Rough figures, taken from calculations and perturbed at random.

The approximate PBE0 value of the association energy for (Ca_Zr-F_i) (q = -1) formed from Ca_Zr (q = 0) + F_i (q = -1) (positive = bound) for Ca on Zr's site next to interstitial F in monoclinic ZrO2 (P21/c) (remark: Ca_Zr–F_i(-1) can rearrange into a lower defect; the host may rearrange around Ca_Zr–F_i(-1); Ca_Zr–F_i can rearrange into a lower defect; the host may rearrange around Ca_Zr(0); F_i can rearrange into a lower defect) is about 1.77 eV.
Entry for Sc on Hf's site next to a vacancy of O in monoclinic HfO2 (P21/c): approximate r2SCAN meta-GGA energy of the lowest-lying structure found with net charge +1 and pair distance 3.73 Å, referenced to the closest pair = 0.6 eV.
Here the grain boundary segregation free energy for titanium containing dissolved cadmium at 900 kelvin is given by approximate r2SCAN meta-GGA as about -0.15 eV.
In the approximate r2SCAN meta-GGA description of Pd migration by the interstitial mechanism in LaAlO3 (R-3c, rhombohedral, charge +2), the three-dimensional migration energy is 3.5 eV.
The predicted energy change on segregation from the bulk for the Ga-for-Si substitution in layer 4 of a-Ti0.50(Si,Ge)0.50/Si0.5Ge0.5 interface sample 14 (site 1, NN: 2 Ge + 2 Si), using approximate r2SCAN (VASP, unrelaxed, k points: 8), is -0.1 eV.
System: P63/mmc CuAlO2(10-10) on Fm-3m AgBr(100); functional: approximate r2SCAN+rVV10 with HSE06 band edges; Ec(CuAlO2) - Ec(AgBr): 1.62 eV.
Method: approximate r2SCAN meta-GGA; property: interfacial segregation energy relative to bulk Si0.5Ge0.5; structure: the Si0.5Ge0.5/Si(110) heterojunction with Pb on an interfacial Ge or Si site (2D concentration of 0.6×10¹⁴ atoms per cm²) (remark: the alloy is an ordered stand-in); value: about -0.1 eV.
Approximate r2SCAN+rVV10 predicts the interface separation energy for Ba3SnO(110) [Pm-3m]/PrMg2(111) [Fd-3m] to be about 0.61 J m⁻².
[approximate r2SCAN meta-GGA] The three-dimensional migration energy for diffusion of interstitial C in bcc molybdenum is 1.38 eV.
Approximate r2SCAN meta-GGA puts the single-vacancy formation energy for diffusion of Pt-site Mn via Pt vacancies in fcc platinum (remark: In r2SCAN the guest polarises the host, so that the supercell has 16 Bohr magnetons at the lowest form, and 8 at the saddle) at about 0.94 eV.
The approximate r2SCAN meta-GGA data give the maximum E_saddle among steps that move the dopant for diffusion of Ti-site Ni via Ti vacancies in rock-salt titanium carbide (remark: The search reached its limit of time before it had tried every likely hop, so a lower path is likelier than usual; The C atoms round a vacancy of Ti can bond to each other in many ways, of which a search meets only some) as about 5.64 eV.
For a pair made of a native C interstitial and a substitutional Al impurity in carbon (Fd-3m, cubic) (remark: Al_C–C_i(+3) has rearranged away from the named sites; Al_C–C_i(+3) may not be converged), the approximate HSE06 hybrid DFT association energy for (Al_C-C_i) (q = +3) formed from Al_C (q = +1) + C_i (q = +1) + h⁺ (positive = bound) is about 4.99 eV.
The approximate r2SCAN meta-GGA functional places the partitioning energy (bulk In0.25Ga0.75N minus bulk GaN) for Sc in place of Ga or In at the interface of In0.25Ga0.75N on GaN(0001) (2.85×10¹⁴ per cm²) (remark: a nearly equal site gives another shift) at -0.12 eV.
